## a-Si$_{0.5}$La$_{0.5}$O$_{0.875}$N$_{0.583}$
ML-r2SCAN meta-GGA results
remark: a learned potential made the glass
energy of formation per atom: -2.56 eV/atom

## amorphous Ta53As38Y9 oxide
ML-r2SCAN meta-GGA results
remark: a learned potential made the glass
energy of formation per atom: -2.63 eV/atom

## amorphous 78.8SiO$_2$-16.4La$_2$O$_3$-4.8Ta$_2$O$_5$ (mol%)
ML-r2SCAN meta-GGA results
remark: a learned potential made the glass
energy of formation per atom: -3.14 eV/atom

## amorphous Si63Ta37 oxide
ML-r2SCAN meta-GGA results
remark: a learned potential made the glass
energy of formation per atom: -2.93 eV/atom

## a-Ge$_{23}$Ga$_{10}$Sb$_5$S$_{41}$Te$_{21}$
ML-r2SCAN+D3 results
remark: a learned potential made the glass
energy of formation per atom: -0.26 eV/atom

## a-Si$_{0.72}$Ti$_{0.22}$La$_{0.06}$O$_{1.36}$N$_{0.406}$
ML-r2SCAN meta-GGA results
remark: a learned potential made the glass
energy of formation per atom: -2.51 eV/atom

## amorphous 38.3Al$_2$O$_3$-49.6SiO$_2$-12Y$_2$O$_3$ (mol%)
ML-r2SCAN meta-GGA results
remark: a learned potential made the glass
energy of formation per atom: -3.17 eV/atom

## amorphous 51.7SiO$_2$-21.7Y$_2$O$_3$-18.2Ta$_2$O$_5$-8.4TiO$_2$ (mol%)
ML-r2SCAN meta-GGA results
remark: a learned potential made the glass
energy of formation per atom: -3.21 eV/atom